A fitted model's guesses for real and hypothetical materials (not first-principles results).

Formula & Symmetry & Case & Theory & Remark & Result \\
\hline
Ba2MgBiSb & Cmc21, #36 & La dopant on a Ba site & ML-HSE06 & further charges may be stable & donor ionization energy (1+/0) 0.00 eV \\
V5SiAu4 & P4/mmm & - & ML-r2SCAN & - & total solar absorptance of an opaque surface 43.0 % \\
H6Zn5Nb & Cmmm, #65 & - & ML-r2SCAN & - & dip reflectivity R_dip 44.1 % \\
CaHfNi2Sb2 & I-42d, #122 & - & ML-r2SCAN & - & cohesive energy 4.59 eV atom⁻¹ \\
PbInBr3 & Pnma, #62 & - & ML-r2SCAN + spin-orbit coupling & - & r2SCAN band gap with spin-orbit coupling 2.02 eV \\
Cd3MnS4 & P2/c, #13 & - & ML-r2SCAN & - & magnetization M 0.000 μB/atom \\
Y2RuGe & Amm2, #38 & - & ML-r2SCAN & - & atomic volume 22.3 Å³ per atom \\
Fe2AuPd & I4/mmm, #139 & - & ML-r2SCAN & - & product of resistivity and mean free path 9.1 ×10⁻¹⁶ Ω m² \\